Rough figures, taken from calculations and perturbed at random.

For the barrier height for electrons going from the substrate to the film for the AlInP2(100) [zincblende (110)]/Si(100) heterointerface, the approximate r²SCAN+rVV10 with HSE06 band edges value is about 0.63 eV.
Method: approximate r²SCAN+rVV10 with HSE06 band edges; property: barrier height for holes going from the film to the substrate; structure: Cmc21 BaMgF4(010) on I-42d CuAlTe2(110); value: about -6.10 eV.
As for a N dopant on an O site next to a missing In atom (N_O–v_In) in InGaZnO4 (P2/m, no. 10, long-range-ordered alloy), the (+1/0) level relative to the valence band maximum with approximate PBE0 comes out at about 2.42 eV.
The approximate HSE06 value of the binding energy for neutral defects (positive = bound) for a Na dopant on a Ca site next to a missing Ca atom (Na_Ca–v_Ca) in alpha-CaF2 (remark: the host may rearrange around Na_Ca–v_Ca(0); the host may rearrange around v_Ca(0)) is 1.51 eV.
Approximate r²SCAN E_f^vac for Ni migration by the vacancy mechanism in Ru (P63/mmc, hcp, on Ru's site, paired with a vacancy of Ru): about 3.4 eV.
If you need the (0 0 1) in-plane migration barrier for migration of the Sn_Si–v_Si pair in 4H-SiC (P63mc, no. 186, q = -2, unpaired electrons: 2), approximate HSE06 gives about 3.04 eV.
When an O dopant on a C site next to a missing Si atom (O_C–v_Si) in 4H-SiC is treated with approximate HSE06, the (-1/-2) level's depth below the conduction band minimum is 0.92 eV.
The approximate HSE06 prediction for the (0/-1) level relative to the valence band maximum of In on Si's site next to interstitial Si in diamond cubic Si (Fd-3m) (remark: at or just beyond a band edge in HSE06) is about 1.1 eV.
Checked the approximate r²SCAN+rVV10 with HSE06 band edges barrier height for holes going from the bottom layer to the top layer for a vertical WSSe/ZrSe2 heterostructure of monolayers (remark: this method failed a lab check: barrier for holes) and got -0.9 eV.
Evaluating the bulk-to-site segregation energy for Al for Si in plane 4 (site 3, with 4 Si as neighbours) at a contact of amorphous Ti0.50Si0.50 on Si, wide sample 3 with approximate r²SCAN (VASP, relaxed, k points: 3) gives about -0.8 eV.
